{"compound": "Ra₂AgIO₆", "space_group": "Fm3̄m, cubic", "system": "interstitial I (Iᵢ) diffusion, ion charge: 2, path: the easiest", "method": "ML-HSE06 on a learned potential's paths", "E_mig [eV]": 0.81}